Within ML-r2SCAN+D3, glassy germanium-antimony-tellurium-selenium (10 at.% Ge, 11 at.% Sb, 26 at.% Te and 53 at.% Se) (remark: a learned potential made the glass) is found to have an energy of formation per atom of -0.1 eV atom⁻¹.

glassy arsenic-selenium-sulfur (7 at.% As, 63 at.% Se and 30 at.% S) was studied in ML-r2SCAN+D3 (remark: a learned potential made the glass), where its energy of formation per atom equals 0.1 eV atom⁻¹.

Within ML-r2SCAN+D3, glassy germanium-antimony-tellurium-selenium (8 at.% Ge, 11 at.% Sb, 62 at.% Te and 19 at.% Se) (remark: a learned potential made the glass) is found to have an energy of formation per atom of 0.0 eV atom⁻¹.

glassy Si₂₂.₁Ti₅.₅Ta₄.₉O₆₇.₅ was studied in ML-r²SCAN (remark: a learned potential made the glass), where its energy of formation per atom equals -2.9 eV atom⁻¹.

Within ML-r2SCAN+D3, amorphous Sb26Se74 (remark: a learned potential made the glass) is found to have an energy of formation per atom of -0.1 eV atom⁻¹.

amorphous Mg42Si41Zr17 oxide was studied in ML-r²SCAN (remark: a learned potential made the glass), where its energy of formation per atom equals -3.0 eV atom⁻¹.

glassy Y₂₇.₁Si₁₂.₈O₄₈.₁N₁₂ was studied in ML-r²SCAN (remark: a learned potential made the glass), where its energy of formation per atom equals -3.1 eV atom⁻¹.

Within ML-r²SCAN, amorphous Al45Si45Sc10 oxide (remark: a learned potential made the glass) is found to have an energy of formation per atom of -3.1 eV atom⁻¹.

glassy La₂₂Si₁₃.₈Sc₁.₅O₆₂.₈ was studied in ML-r²SCAN (remark: a learned potential made the glass), where its energy of formation per atom equals -3.5 eV atom⁻¹.

Within ML-r2SCAN+D3, amorphous As30Ge6Te54S10 (remark: a learned potential made the glass) is found to have an energy of formation per atom of 0.1 eV atom⁻¹.

glassy Si₂₁.₆Al₁₀.₄Y₅.₂O₅₅.₃N₇.₅ was studied in ML-r²SCAN (remark: a learned potential made the glass), where its energy of formation per atom equals -2.8 eV atom⁻¹.

Within ML-r²SCAN, a-Sr–Si–Al–O–N (18.7 at.% Sr, 18.7 at.% Si, 3.3 at.% Al, 55.7 at.% O and 3.6 at.% N) (remark: a learned potential made the glass) is found to have an energy of formation per atom of -3.0 eV atom⁻¹.